Output of a DFT surrogate for real and hypothetical materials

When FeVO4 in Cmcm is calculated with ML-r²SCAN+U and HSE06, the static dielectric constant ε$_0$ is 14.6.